SbMn2O5 (space group Pbam) (at 300 K) was studied in ML-r²SCAN+U, where its thermal diffusivity α (lattice only) equals 2.6 mm²/s.
CuPtPS2 (space group Cmc21) (at 300 K) was studied in ML-r²SCAN, where its thermal diffusivity α (lattice only) equals 7 mm²/s.
Ba3Li2Zn2P4 (space group P-3m1) (at 300 K) was studied in ML-r²SCAN+rVV10, where its thermal diffusivity α (lattice only) equals 1.5 mm²/s.
Within ML-r²SCAN+rVV10, RbKCuP (space group Pnma) (at 300 K) is found to have a thermal diffusivity α (lattice only) of 0.8 mm²/s.
Sr7ZrB6O18 (space group R-3) (at 300 K) was studied in ML-r²SCAN, where its thermal diffusivity α (lattice only) equals 0.5 mm²/s.
NiCu2O3 (space group Pmmn) (at 300 K) was studied in ML-r²SCAN, where its thermal diffusivity α (lattice only) equals 6 mm²/s.
AgCe3SiTe7 (space group P6_3) (at 300 K) was studied in ML-r²SCAN, where its thermal diffusivity α (lattice only) equals 0.7 mm²/s.
Within ML-r²SCAN+U, ZnCoGeO4 (space group P4122) (at 300 K) is found to have a thermal diffusivity α (lattice only) of 6 mm²/s.
Ga2SbTe4 (space group P4/nnc) (at 300 K) was studied in ML-r²SCAN+rVV10, where its thermal diffusivity α (lattice only) equals 1.5 mm²/s.
Zn4KP3O12 (space group R3) (at 300 K) was studied in ML-r²SCAN, where its thermal diffusivity α (lattice only) equals 0.6 mm²/s.
Within ML-r²SCAN, Y3Zn3P4 (space group I-43d) (at 300 K) is found to have a thermal diffusivity α (lattice only) of 1.3 mm²/s.
Within ML-r²SCAN, GaCdLa3S7 (space group P6_3) (at 300 K) is found to have a thermal diffusivity α (lattice only) of 1.0 mm²/s.
ordered Ba0.0625Sr0.1875Ca0.75Te (space group P6_3/mmc) (at 300 K) was studied in ML-r²SCAN+rVV10, where its thermal diffusivity α (lattice only) equals 2.6 mm²/s.
NaYSe2 (space group R-3m) (at 300 K) was studied in ML-r²SCAN+rVV10, where its thermal diffusivity α (lattice only) equals 2.8 mm²/s.
NiPb6SrO8 (space group P4/mmm) (at 300 K) was studied in ML-r²SCAN+U, where its thermal diffusivity α (lattice only) equals 1.2 mm²/s.
Within ML-r²SCAN+rVV10, ordered Ba0.5Ca0.5S (space group Pmmn) (at 300 K) is found to have a thermal diffusivity α (lattice only) of 3.4 mm²/s.
NiZn3O4 (space group Pm-3m) (at 300 K) was studied in ML-r²SCAN+U, where its thermal diffusivity α (lattice only) equals 4 mm²/s.
MnMgGeO4 (space group P4_122) (at 300 K) was studied in ML-r²SCAN+U, where its thermal diffusivity α (lattice only) equals 4 mm²/s.
Within ML-r²SCAN+rVV10, LaSbTe3 (space group Pnma) (at 300 K) is found to have a thermal diffusivity α (lattice only) of 0.7 mm²/s.
TiCeO4 (space group I4_1/amd) (at 300 K) was studied in ML-r²SCAN+U, where its thermal diffusivity α (lattice only) equals 3.2 mm²/s.
Within ML-r²SCAN, Ag2Zn2Si4O11 (space group R-3) (at 300 K) is found to have a thermal diffusivity α (lattice only) of 0.6 mm²/s.
Within ML-r²SCAN+U, Ni4MgO8 (space group R-3m) (at 300 K) is found to have a thermal diffusivity α (lattice only) of 11 mm²/s.
krieselite (Al2GeO4F2) (at 300 K) was studied in ML-r²SCAN, where its thermal diffusivity α (lattice only) equals 8 mm²/s.
Cd8P5Cl (space group I-4) (at 300 K) was studied in ML-r²SCAN, where its thermal diffusivity α (lattice only) equals 0.5 mm²/s.
LaAgCaS3 (space group P2_1/m) (at 300 K) was studied in ML-r²SCAN, where its thermal diffusivity α (lattice only) equals 0.9 mm²/s.
TiSrSi3O9 (space group P-6c2) (at 300 K) was studied in ML-r²SCAN, where its thermal diffusivity α (lattice only) equals 1.5 mm²/s.
Within ML-r²SCAN+U, Y3GaCoCu3O9 (space group P-1) (at 300 K) is found to have a thermal diffusivity α (lattice only) of 2.8 mm²/s.
Within ML-r²SCAN+rVV10, Ga2CaTe2Se2 (space group P2_1) (at 300 K) is found to have a thermal diffusivity α (lattice only) of 0.5 mm²/s.
Within ML-r²SCAN, GdKAs2O7 (space group P2_1/c) (at 300 K) is found to have a thermal diffusivity α (lattice only) of 0.4 mm²/s.
Zn4RbSb3O12 (space group R3) (at 300 K) was studied in ML-r²SCAN, where its thermal diffusivity α (lattice only) equals 2.3 mm²/s.
GdAgO2 (space group P2_1/m) (at 300 K) was studied in ML-r²SCAN, where its thermal diffusivity α (lattice only) equals 4 mm²/s.
Na3K3S2O9 (space group Fm-3m) (at 300 K) was studied in ML-r²SCAN, where its thermal diffusivity α (lattice only) equals 0.6 mm²/s.